Surrogate-model predictions

[ML-HSE06] monoclinic HfO2 [#14], defect pair of vanadium at an interstitial site and tantalum at the hafnium position: binding energy (positive if they attract) (Ta_Hf(0) + vanadium_i(0) → Ta_Hf–vanadium_i(0)) = 0.65 eV
[ML-predicted HSE06] alpha-Al2O3 [R-3c], Se on O's site next to interstitial O: binding energy (positive if they attract) (Se_O(0) + O_i(0) → Se_O–O_i(0)) = 0.74 eV
[surrogate HSE06] zircon (ZrSiO4), (Mg_Zr–C_Si) defect complex: binding energy (positive if they attract) (C_Si(-2) + Mg_Zr(-2) → C_Si–Mg_Zr(-4)) = -0.97 eV
[ML-estimated HSE06] AlN, (Fe_Al–Fe_Al) defect complex: binding energy (positive if they attract) (Fe_Al(-1) + Fe_Al(0) → Fe_Al–Fe_Al(-1)) = 0.28 eV
[ML-estimated HSE06] low quartz (SiO2), (Li_i–F_O) defect complex: binding energy (positive if they attract) (between neutral defects) = 4.28 eV
[estimated HSE06] bixbyite In2O3, (Be_In–Al_In) defect complex: binding energy (positive if they attract) (Fermi level at the host's own trapped hole's level) = 0.36 eV
[surrogate HSE06] ZnGaInO4 [#10], (In_i–Sc_Zn) defect complex, an ordered alloy: binding energy (positive if they attract) (Fermi level at mid-gap) = -0.89 eV
[ML-estimated HSE06] 4H-SiC, (Co_i–B_C) defect complex: binding energy (positive if they attract) (between neutral defects) = 3.02 eV